These calculated values have been blurred a little, so none is exact.

The value we adopt for the approximate HSE metastable (-2/-3) triple acceptor level below the conduction band of the carbon–carbon complex (CAl–CAl) in alpha-Al2O3 is about 1.3 eV.
Method: approximate HSE; property: metastable donor ionization energy (+1/0); structure: the silicon–oxygen complex (Si_C–O_i) in 4H-SiC (P63mc); value: about 1.79 eV.
We consider the silver–nitrogen complex (AgZn–NO) in ZnO, for which the approximate HSE metastable (+2/+1) double donor level below the conduction band is 1.9 eV.
The value we adopt for the approximate HSE metastable (0/-1) acceptor level below the conduction band of a silicon monovacancy (VSi) in sinoite (Si2N2O) (remark: v_Si can rearrange into a lower defect) is 3.35 eV.
When the oxygen–tellurium complex (OAs–TeAs) in AlAs (remark: the host may rearrange around O_As–Te_As(0)) is treated with approximate HSE, the metastable donor ionization energy (+1/0) is about 2.15 eV.
